Al8CaRaS14 (No. 49), calculated at 300 K by ML-DFT (r2SCAN) => lattice thermal diffusivity 0.85 mm²/s
Zr7Mg2O16 (No. 148), calculated at 300 K by ML-DFT (r2SCAN) => lattice thermal diffusivity 1.69 mm²/s
CaYBr5 (C2/c), at 300 K by ML-r²SCAN+rVV10 => lattice thermal diffusivity 0.55 mm²/s
W4Ag2GaTlO16 (No. 115), calculated at 300 K by ML-DFT (r2SCAN) => lattice thermal diffusivity 0.58 mm²/s
Ni4VPO9 (No. 62), calculated at 300 K by ML-DFT (r2SCAN) => lattice thermal diffusivity 3.15 mm²/s
CdAg2SiTe4 (No. 82), calculated at 300 K by ML-r²SCAN+rVV10 => lattice thermal diffusivity 0.55 mm²/s
TiY2S5 (No. 62), calculated at 300 K by ML-DFT (r2SCAN) => lattice thermal diffusivity 1.67 mm²/s
CrPS4 (No. 12), calculated at 300 K by ML-r²SCAN+rVV10 => lattice thermal diffusivity 6.5 mm²/s
PdCr2CsSe5S8 (No. 14), calculated at 300 K by ML-DFT (r2SCAN) => lattice thermal diffusivity 0.83 mm²/s
SrCa3C4O12 (No. 155), calculated at 300 K by ML-r²SCAN+U => lattice thermal diffusivity 0.60 mm²/s
GeSi2N4 (I-42m), at 300 K by ML-DFT (r2SCAN) => lattice thermal diffusivity 52 mm²/s
GeCrSnO6 (No. 102), calculated at 300 K by ML-DFT (r2SCAN) => lattice thermal diffusivity 4.7 mm²/s